* ZrSi(210) with a Tl(0001) overlayer: ML-r2SCAN+rVV10 (remark: this method failed a lab check) work of separation 1.3 J/m^2
* TbBi2O4Cl in P4/mmm, (110) surface, from the bulk band edges: ML-DFT-HSE06 (remark: 4f levels left out) ionization energy 6.3 eV
* GaP0.25Sb0.75/In0.0625Al0.5625Ga0.375Sb on InP(001): ML-HSE06 with spin–orbit coupling (remark: this method failed a lab check) VBM of GaP$_{0.25}$Sb$_{0.75}$ relative to In$_{0.0625}$Al$_{0.5625}$Ga$_{0.375}$Sb -0.1 eV
* Fm-3m NaBr(110) on Cmcm MgTi2O5(001): ML-r2SCAN+rVV10 with HSE06 band edges VBM of NaBr relative to MgTi$_{2}$O$_{5}$ 0.6 eV
* amorphous B$_{16.8}$Ti$_{16.8}$Ba$_{3.7}$O$_{62.6}$: ML-r2SCAN+rVV10 (remark: a learned potential made the glass) formation energy E$_{f}$ -3.0 eV/atom
* ZnAg$_{2}$SiSe$_{4}$ in Pmn2$_{1}$, orthorhombic, neutral Si-site vacancy (V$_{Si}$), Si-rich regime: ML-DFT-r2SCAN E$_{f}$ 3.5 eV
* amorphous GeAsSbTe (atomic ratio Ge:As:Sb:Te = 7:35:41:17): ML-r2SCAN+rVV10 (remark: a learned potential made the glass) Young modulus 30 GPa
* rhombohedral NiSiF6(01-12) slab in R-3: ML-DFT-r2SCAN surface energy γ 0.5 J/m^2
* cubic CdS(110) deposited on tetragonal LaOBr(001): ML-r2SCAN+rVV10 with HSE06 band edges VBM of CdS relative to LaOBr 1.2 eV
* WS$_{2}$ monolayer in contact with Sb(01-12): ML-r2SCAN+rVV10 with HSE06 band edges (remark: this method failed a lab check) electron injection barrier 0.5 eV
* Al$_{2}$InY$_{2}$ in Amm2, orthorhombic: ML-r2SCAN+rVV10 shear modulus 48 GPa
* amorphous Ga30Te37Se33: ML-r2SCAN+D3 (remark: a learned potential made the glass) energy of formation -0.3 eV/atom
* Hf$_{5}$N$_{3}$ in Amm2, orthorhombic: ML-DFT-r2SCAN estimated band-gap energy 0.0 eV
* interface of Si$_{0.84375}$Ge$_{0.0625}$Sn$_{0.09375}$ with Si$_{0.78125}$Ge$_{0.21875}$, pseudomorphic on Si(001): ML-HSE06 with spin–orbit coupling (remark: this method failed a lab check) CBM of Si$_{0.78125}$Ge$_{0.21875}$ relative to Si$_{0.84375}$Ge$_{0.0625}$Sn$_{0.09375}$ 0.1 eV
* amorphous Co52Zr42Ba6 oxide: ML-r2SCAN with HSE06's shift (remark: a learned potential made the glass; this method failed a lab check) estimated Tauc optical gap 4.1 eV
* SnNb$_{2}$MgC$_{4}$ in P2$_{1}$, monoclinic: ML-DFT-r2SCAN (remark: without LO-TO splitting) highest-frequency Γ mode without LO–TO splitting 848 cm⁻¹
* Ge$_{3}$Te$_{4}$ in R-3m, rhombohedral: ML-r2SCAN+rVV10 ΔE$_{f}$ 0.0 eV/atom
* Sc$_{2}$Mg$_{3}$YLa$_{6}$ in P-1, triclinic: ML-DFT-r2SCAN estimated band-gap energy 0.0 eV
* SrTiB$_{2}$O$_{6}$ in Cm, monoclinic, at T = 300 K: ML-DFT-r2SCAN isotopically pure lattice thermal conductivity 3 W/m-K
* Pb$_{2}$SiPoO$_{6}$ in R3m, rhombohedral: ML-DFT-HSE06 ion-clamped dielectric constant 5.3
* amorphous Si–Al–Sc–O–N (15.1 at.% Si, 12.4 at.% Al, 11.2 at.% Sc, 52.7 at.% O and 8.6 at.% N): an ML model of a learned potential mass density (ρ) 3.0 g/cm³
* CdS0.875Te0.125/ZnS0.6875Se0.125Te0.1875 on Zn0.875Cd0.125Se(001): ML-HSE06 with spin–orbit coupling (remark: this method failed a lab check) CBM of ZnS$_{0.6875}$Se$_{0.125}$Te$_{0.1875}$ relative to CdS$_{0.875}$Te$_{0.125}$ 0.9 eV
* Fm-3m NiSi2(110) on Fm-3m Ar(111): ML-r2SCAN+rVV10 with HSE06 band edges (remark: this method failed a lab check) electron injection barrier 4.1 eV
* Rb3AsSe3 in Cmc21: ML-HSE06, on the structure from r2SCAN+rVV10 high-frequency dielectric constant (HSE06) 3.9